Estimated by a model fitted to DFT

Within ML-predicted DFT-HSE06, a lutetium–manganese defect pair (Lu$_\text{Hf}$–Mn$_\text{i}$) in monoclinic hafnium oxide is found to have a binding energy (positive if they attract) (Lu_Hf(-1) + Mn_i(+3) → Lu_Hf–Mn_i(+2)) of 0.97 eV.